# Estimates from a network trained on simulations for possibly hypothetical materials (not calculations)

cubic PuO4 (plutonium oxide) in I-43m by ML-r2SCAN meta-GGA -> shear modulus 18.0 GPa
trigonal BeGeTe in P-3m1 by ML-r2SCAN+rVV10 -> shear modulus 32.5 GPa
orthorhombic intermetallic HfNiRu in Imma by ML-r2SCAN meta-GGA -> shear modulus 81 GPa
Mg3GeS6 in R-3 by ML-r2SCAN+U -> shear modulus 30.7 GPa
Cs15Rh2Se17Br5 in Fd-3m by ML-r2SCAN+rVV10 -> shear modulus 7.0 GPa
Y4ZnS3 in Cmcm by ML-r2SCAN+rVV10 -> shear modulus 50 GPa
hexagonal EuHf8B6Se3N2 in P63/mmc by ML-r2SCAN meta-GGA -> shear modulus 132 GPa
monoclinic Pb5HfO8 (lead hafnium oxide) in P2/m by ML-r2SCAN+rVV10 -> shear modulus 22.2 GPa
monoclinic intermetallic Sc2MgIr2In3 in Cm by ML-r2SCAN meta-GGA -> shear modulus 37.6 GPa
tetragonal ScPaGe2O8 in I-4m2 by ML-r2SCAN meta-GGA -> shear modulus 69 GPa
Ca2Mn8Nb2Si8Pt in P4/mmm by ML-r2SCAN meta-GGA -> shear modulus 71 GPa
Rb3BeBr5 in Pnma by ML-r2SCAN+rVV10 -> shear modulus 8.0 GPa
rhombohedral Mn3WO6 (manganese tungsten oxide) in R-3 by ML-r2SCAN+U -> shear modulus 48.9 GPa
tetragonal CaAu2O4 (calcium gold oxide) in I41/a by ML-r2SCAN meta-GGA -> shear modulus 51 GPa
Nd4InPd8Se3 in Immm by ML-r2SCAN+rVV10 -> shear modulus 33.9 GPa
Tc2O7 in Pbca by ML-r2SCAN+rVV10 -> shear modulus 13.7 GPa
tetragonal Sr2ZrNb4O9 (strontium zirconium niobium oxide) in P4/mmm by ML-r2SCAN meta-GGA -> shear modulus 106 GPa
tetragonal intermetallic Co6PbSn in P4/mmm by ML-r2SCAN meta-GGA -> shear modulus 50 GPa
orthorhombic intermetallic Ca3Au2Sn3 in Cmcm by ML-r2SCAN meta-GGA -> shear modulus 29.0 GPa
orthorhombic ScZr2As3 (scandium zirconium arsenide) in Immm by ML-r2SCAN meta-GGA -> shear modulus 69 GPa
triclinic LiMnMoO4F in P-1 by ML-r2SCAN meta-GGA -> shear modulus 23.7 GPa
Na4Li5La2AlP6 in Cmce by ML-r2SCAN meta-GGA -> shear modulus 34.7 GPa
ZnAs4Te7 in P-3m1 by ML-r2SCAN+rVV10 -> shear modulus 22.6 GPa
trigonal La3AlSi9B6 in P3m1 by ML-GGA-PBEsol -> shear modulus 83 GPa